Task: estimate the ML-HSE06 hybrid DFT result for SrB2Se6 in Cmce.
Answer: estimated VBM–CBM gap 2.66 eV

Task: estimate the ML-r2SCAN meta-GGA result for KGd4CdSi3Ir5 in P-31m.
Answer: plasma energy 2.86 eV

Q: What does ML-HSE06+SOC give for the GaAsP (P content 37.5%)/In0.5Al0.25Ga0.25As0.25P0.75 interface, strained to AlAs (001) (remark: this method failed a lab check)?
A: The ΔEc (second layer relative to the first layer) is 0.01 eV.

Task: estimate the ML-DFT (PBEsol) result for V2Be3Si in R-3m.
Answer: shear modulus G 174 GPa

Q: What does ML-r2SCAN meta-GGA give for the (10-10) surface of Y2ScC2 in P-3m1?
A: The surface energy σ is 1.16 J/m^2.

Task: estimate the ML-r2SCAN meta-GGA result for CdPdSb4 (cadmium palladium antimonide) in P2_1/c.
Answer: shear modulus G 27.1 GPa

Task: estimate the ML-r2SCAN meta-GGA result for the Au3W–a-SiO2 interface (remark: a learned potential made the glass).
Answer: unrelaxed work of separation 0.11 J/m^2

Task: estimate the ML-r2SCAN+U, with HSE06's ε∞ result for C9H16N2O4S in P21.
Answer: static εr 3.84